Machine-learning estimates, not calculations

ML-r2SCAN+rVV10 run on Pnma LaScO3(001) on P63/mmc MoS2(0001) finished: work of separation = 0.4 J/m²
ML-r2SCAN+rVV10 run on P4/nmm TaMoN(001) on R-3m CuInO2(11-20) (remark: this method failed a lab check: work of separation) finished: work of separation = 1.9 J/m²
ML-r2SCAN+rVV10 run on film of Ti₆O(0001) on CoSn₂(101) finished: work of separation = 3.4 J/m²
ML-r2SCAN+rVV10 run on film of YPt₃(111) on Pd₄S(100) finished: work of separation = 3.4 J/m²
ML-r2SCAN+rVV10 run on film of Mo(110) on Cu₆Sn₅(110) finished: work of separation = 3.3 J/m²
ML-r2SCAN+rVV10 run on P-6m2 WC(10-10) on P63/mmc Nb2AlC(10-10) finished: work of separation = 3 J/m²
ML-r2SCAN+rVV10 run on film of La₂TiO₅(100) on ZnSnP₂(110) finished: work of separation = 1.5 J/m²
ML-r2SCAN+rVV10 run on Sr(111) on N-ended Ta2N(11−21) (ε-Fe2N structure) (remark: this method has passed no lab check, and failed one on pairs that react) finished: work of separation = 1.6 J/m²
ML-r2SCAN+rVV10 run on CuPd(110) bonded to HfC(001) (remark: this method has passed no lab check, and failed one on pairs that react) finished: work of separation = 2.8 J/m²
ML-r2SCAN+rVV10 run on Im-3m W(110) on P2/c InTaO4(010) (remark: this method failed a lab check: work of separation) finished: work of separation = 2.1 J/m²
ML-r2SCAN+rVV10 run on I4/mcm Ir3Si(001) on Pbam Ti9Se2(100) finished: work of separation = 6 J/m²
ML-r2SCAN+rVV10 run on film of Co₂MnSi(111) on BaS₃(101) (remark: this method failed a lab check: work of separation) finished: work of separation = 2.3 J/m²